Estimates for ideal, clean interfaces

perovskite Ti3AlN (100) on top of hexagonal VB2 (10-12); ML-estimated r2SCAN+rVV10; ideal work of separation (W_sep) 4.5 J m-2